These calculated values have been blurred a little, so none is exact

At the approximate DFT-HSE06 level, the vacancy–Ag complex (V(Zn)–Ag(Zn)) in wurtzite zinc oxide [P6₃mc] shows a binding energy (positive if they attract) (Ag_Zn(0) + v_Zn(0) → Ag_Zn–v_Zn(0)) of 0.07 eV.